Surrogate-model predictions

estimated r2SCAN+rVV10 predicts that NiSi2(110) on a Ta2N(10-10) substrate has a work of separation of 3.03 J/m².
estimated r2SCAN+rVV10 gives P63/mmc Ru(0001) on Fm-3m Ag(110) a work of separation of 2.81 J/m².
estimated r2SCAN+rVV10 predicts that W2C(010) on a CrSb(10-10) substrate has a work of separation of 2.96 J/m².
estimated r2SCAN+rVV10 gives TaNi2(110) on a TbHg(111) substrate a work of separation of 3.14 J/m².
estimated r2SCAN+rVV10 gives Sr2PdO3(001) on a Pd3P2S8(0001) substrate a work of separation of 0.3 J/m².
estimated r2SCAN+rVV10 predicts that TaNi2(001) on a Sc3InN(110) substrate has a work of separation of 2.94 J/m².
estimated r2SCAN+rVV10 gives Pm-3n Mo3Ga(110) on Pnma Ca2SiO4(100) (remark: this method failed a lab check: work of separation) a work of separation of 1.85 J/m².
estimated r2SCAN+rVV10 gives TiAl(001) on a KF(100) substrate (remark: this method failed a lab check: work of separation) a work of separation of 0.42 J/m².